# Approximate values from a learned model for real and hypothetical materials (not first-principles results)

Calculations on amorphous Al2O3 with a Mn3Pt metal gate, interfacial oxygen 4.5 nm⁻² with ML-DFT (r2SCAN) (remark: a learned potential made the glass; this method failed a lab check) yield an effective work function of 5.15 eV.

Calculations on amorphous HfO2 with a largely disordered GaW metal gate, interfacial oxygen 4.5 nm⁻² with ML-DFT (r2SCAN) (remark: a learned potential made the glass; this method failed a lab check) yield an effective work function of 4.41 eV.